A machine-learned model estimated all of the following values to approximate the stated functional; they are not calculations or measurements. Some random noise has been added.

Estimated Eb for neutral pair from neutral constituents (positive if bound) for Cu on Si's site next to interstitial Zr in diamond cubic Si (Fd-3m) (ML-estimated HSE06): 2.5 eV.
With exchange and correlation described by ML-estimated r2SCAN, the minimum segregation energy (interface minus semiconductor interior, at the most favourable site) for a single Cl interstitial at the buried interface of Re-covered Ge (100) (remark: an idealized interface) is about -3.0 eV.
If ML-estimated HSE06 is used for a complex of one S atom adsorbed on the sheet and the Si_S substitutional defect at nearest-neighbour separation in 1L MoS2, the resulting binding energy (energy released when two neutral defects form a neutral pair) is 2.61 eV.
System: Al on the Si sublattice at the interface of Si (100) with an overlayer of ScPt3 (remark: an idealized interface); functional: ML-estimated r2SCAN; segregation energy per dopant atom: about -1.9 eV.
The ML-estimated HSE06 binding energy for neutral defects (positive if bound) for Hf on the In site next to the Ga vacancy in IGZO (P2/m, ordered alloy structure) is 2.76 eV.
For one Ni atom in an interstitial position held at a vacancy with one C on neighbouring lattice sites in Ge (remark: all defects neutral), the ML-estimated HSE06 stepwise interstitial binding energy is 3.75 eV.
With the ML-estimated r2SCAN+rVV10 functional, the work of separation (relaxed separated slabs minus the joined interface, per unit area, with the impurity on its preferred side) for the Ag (111)/NiSi2 (111) interface with Si impurities at 2.0e14 cm⁻² (remark: this method has passed no lab check, and failed one on pairs that react) works out to about 1.62 J/m2.
The ML-estimated HSE06 value of the binding energy (positive if they attract) (between neutral defects) for the complex formed by rhenium on a lattice site and indium on a lattice site in diamond cubic elemental silicon is about -0.35 eV.
Within ML-estimated r2SCAN, the work of adhesion (energy per area to part the interface into relaxed surfaces, leaving the impurity where the energy is lower) for Ta (110) on baddeleyite-type HfO2 (-111) with 8.0e14 B atoms per square centimetre trapped beneath the film (remark: not checked against measurements) comes to 1.17 J/m2.
[ML-estimated r2SCAN] The interface segregation energy (referenced to the dopant inside the semiconductor, negative if the best interface site attracts it) for S substituting for Si where HfH2 (relaxed from COD 2310961) meets Si (111) (remark: an idealized interface) is about -2.7 eV.
Property: association energy (neutral defects, > 0 is attractive); system: a titanium interstitial defect neighboring a lithium interstitial defect in cubic diamond (C); ML-estimated HSE06 value: 3.0 eV.
With the ML-estimated r2SCAN functional, the segregation energy (dopant energy at the best interface site minus that inside the semiconductor) for one O atom in an interstitial position located at the Ge (100)/LaRu2 boundary (remark: an idealized interface) works out to -2.2 eV.
Next is an interstitial Fe atom at the interface between Tl and Ge (100) (remark: an idealized interface), where ML-estimated r2SCAN puts the interface segregation energy at -1.50 eV.
Evaluating the relaxed work of separation (impurity left on the energetically preferred surface) for the Cu (111)/AlF3 (01-12) junction incorporating 4.2 atoms/nm² of S (remark: not checked against measurements) with ML-estimated r2SCAN gives about 0.5 J/m2.
Checked the ML-estimated r2SCAN interface segregation energy (lowest-energy interface site minus semiconductor bulk site) for Ga on a host lattice site sitting between the Ru film and the Si (110) surface (remark: an idealized interface) and got -1.02 eV.
